Surrogate-model predictions

| crystal | functional | remark | result |
|---|---|---|---|
| film of Cd (0001) on V-terminated A15-structured V3Si (111) | surrogate r²SCAN+rVV10 | this method has passed no lab check, and failed one on pairs that react | ideal work of separation (W_sep) 2.38 J m⁻² |
| Im-3m Mo(110) on P63/mmc Tc(0001) | surrogate r²SCAN+rVV10 | - | separation work 5.35 J m⁻² |
| AlB2 (10-12) [P6/mmm] covered by Ac (111) [Fm-3m] | surrogate r²SCAN+rVV10 | - | separation work 2.64 J m⁻² |
| DyH2 (110) [Fm-3m] covered by Co (10-11) [P6_3/mmc] | surrogate r²SCAN+rVV10 | - | separation work 2.24 J m⁻² |
| Al4CO4 (110) [Cmc2_1] covered by Ni3C (01-12) [R-3c] | surrogate r²SCAN+rVV10 | this method failed a lab check: work of separation | separation work 1.39 J m⁻² |
| Pm-3m ScPd3(111) on Pm-3m NbRh3(111) | surrogate r²SCAN+rVV10 | - | separation work 4.65 J m⁻² |
| Hf2Te (001) [C2/m] covered by Sb2Te (0001) [P-3m1] | surrogate r²SCAN+rVV10 | - | separation work 0.65 J m⁻² |
| Sr3SiO5 (100) [P4/ncc] covered by YCuO2 (10-10) [P6_3/mmc] | surrogate r²SCAN+rVV10 | - | separation work 0.78 J m⁻² |
| Re(0001) on LaInO3(001) (orthorhombic perovskite structure) | surrogate r²SCAN+rVV10 | this method failed a lab check: a work of adhesion's change between two substrates | ideal work of separation (W_sep) 2.13 J m⁻² |
| InSe (0001) [P6_3/mmc] covered by KSmS2 (0001) [R-3m] | surrogate r²SCAN+rVV10 | - | separation work 0.24 J m⁻² |
| P-3m1 SiTe2(01-11) on Pm-3m TlBr(110) | surrogate r²SCAN+rVV10 | this method failed a lab check: work of separation | separation work 0.22 J m⁻² |
| BaNiO3 (11-20) [P6_3/mmc] covered by Ni (100) [Fm-3m] | surrogate r²SCAN+rVV10 | this method failed a lab check: work of separation | separation work 2 J m⁻² |
| BaO2 (001) [I4/mmm] covered by Na (110) [Im-3m] | surrogate r²SCAN+rVV10 | this method failed a lab check: work of separation | separation work 0.54 J m⁻² |
| NiS (11-20) [R3m] covered by TiGe2 (111) [Fddd] | surrogate r²SCAN+rVV10 | - | separation work 1.38 J m⁻² |
| Sr3Sn2O7 (100) [Cmcm] covered by InP (100) [F-43m] | surrogate r²SCAN+rVV10 | - | separation work 1.03 J m⁻² |
| P63/mmc Mg(10-10) on Pm-3m VIr3(100) | surrogate r²SCAN+rVV10 | - | separation work 3.75 J m⁻² |
| film of Zr (0001) on SiC (110) (zinc blende type) | surrogate r²SCAN+rVV10 | this method failed its lab check | ideal work of separation (W_sep) 4 J m⁻² |
| SmRh (100) [Pm-3m] covered by HfC (100) [Fm-3m] | surrogate r²SCAN+rVV10 | - | separation work 3.21 J m⁻² |
| NiWO4 (120) [P2/c] covered by WC (11-20) [P-6m2] | surrogate r²SCAN+rVV10 | this method failed a lab check: work of separation | separation work 2.22 J m⁻² |
| Ag3PS4 (010) [Pmn2_1] covered by CuMnAs (100) [P4/nmm] | surrogate r²SCAN+rVV10 | this method failed a lab check: work of separation | separation work 1.49 J m⁻² |
| Au (111) [Fm-3m] covered by TiAlN2 (110) [P4/mmm] [rock salt (100)] | surrogate r²SCAN+rVV10 | - | separation work 1.7 J m⁻² |
| Cd(0001) on ZrO2(210) (polar orthorhombic hafnia structure) | surrogate r²SCAN+rVV10 | this method failed a lab check: a work of adhesion's change between two substrates | ideal work of separation (W_sep) 0.66 J m⁻² |
| HfZrO4 (001) [P-1] [baddeleyite (001)] covered by Y2C (10-14) [R-3m] | surrogate r²SCAN+rVV10 | this method failed a lab check: work of separation | separation work 2.57 J m⁻² |
| IrO2 (110) [P4_2/mnm] covered by YB2 (10-10) [P6/mmm] | surrogate r²SCAN+rVV10 | - | separation work 5.04 J m⁻² |